Estimated by a model fitted to DFT

crystal & theory & W_sep [J m⁻²] \\
\hline
LuIr2(100) on MgPd(111) & ML-estimated r²SCAN+rVV10 & 3.22 \\
CsGeI3(11-20) on PrOCl(001) & ML-estimated r²SCAN+rVV10 & 0.19 \\